ML estimates for real and hypothetical materials (not simulated directly):

Calculations on Ti3Zr9Li2SO28 (Cm, #8) with ML-r²SCAN yield a double refraction of 0.096. Calculations on Pd7Sr3As2 (R-3m, #166) with ML-r²SCAN yield a predicted band-gap energy (incl. SOC) of 0.00 eV. With ML-r²SCAN, we obtain for Ba3Cu2Ga9 (Immm) a Drude plasma energy (maximum over directions) of 3.82 eV. With ML-r2SCAN+rVV10, we obtain for amorphous Ni88Ge12 oxide (remark: a learned potential made the glass) a mean nearest-neighbour bond distance of 2.021 Å. With ML-r²SCAN, we obtain for Ti2ZrN4 (Cmcm) (at 300 K) a c-axis lattice thermal conductivity of 6.9 W/(m K). With ML-r²SCAN, we obtain for HfCa3V8 (P2/m) a longitudinal sound velocity of 4.26 km/s. Calculations on La3GeGaS7 (P63, #173) with ML-r²SCAN yield an electron effective mass along the c axis of 0.72 m_e. With ML-r²SCAN, we obtain for SnAl3In2Ag5 (P-6m2, #187) a Debye characteristic temperature of 216 K.